# Machine-learning estimates for possibly hypothetical materials (not first-principles results)

- SrMgSn2O6 [R3]: ML-r²SCAN B0 134 GPa
- Cs2BeH4 [Pnma]: ML-HSE predicted bandgap energy 5.48 eV